Properties predicted by machine learning (not calculations).

| Compound | Space group | System | Method | Remark | Result |
|---|---|---|---|---|---|
| KNaNb2S4 | P-3m1, No. 164 | - | ML-HSE | - | predicted energy gap 1.2 eV |
| In2Na2NiO5 | R3m, No. 160 | - | ML-r²SCAN+U | - | shear modulus 58 GPa |
| HfCuPt | P-3m1 | - | ML-r²SCAN | - | shear modulus 53 GPa |
| silicon | P63/mmc, No. 194 | Bi on a lattice site, in the growth that favours it most | ML-r²SCAN with HSE06 band edges | further charges may be stable | defect formation energy with E_F halfway between the VBM and CBM 1.6 eV |
| rock-salt MgO (100) on cubic Ba2MgWO6 (110), coincidence cell 2 | - | - | ML-r²SCAN+rVV10 with HSE06 band edges | - | valence-band offset (MgO minus Ba2MgWO6) 0.8 eV |
| Ta2B/3C-SiC (001) Schottky junction | - | - | ML-r²SCAN | - | interfacial energy γ 2.3 J m-2 |
| a-Zn0.49W0.28Ba0.23O1.56 | - | - | ML-r²SCAN+rVV10 | a learned potential made the glass | density (d) 6.0 g/cm³ |
| Ba4GeMg4Se16Zn7 | P1, No. 1 | - | ML-r²SCAN | - | ΔH_f -1.3 eV atom⁻¹ |
| N10Si7Sr | Pc, No. 7 | Lu replacing Sr | ML-r²SCAN with HSE06 band edges | further charges may be stable | ε(0/-1) − E_v 4.4 eV |
| N2SiSr | Pna21, No. 33 | neutral vacant Sr site, Sr-rich | ML-r²SCAN | - | E_f 5.6 eV |
| Sc4N3 | Pm-3m | (110) surface | ML-r²SCAN | - | r²SCAN ΔE_ads(O) -3.9 eV |
| bcc Na (111)/cubic GaN (110), coincidence cell 2 | - | - | ML-r²SCAN+rVV10 with HSE06 band edges | this method failed a lab check | n-SBH 0.7 eV |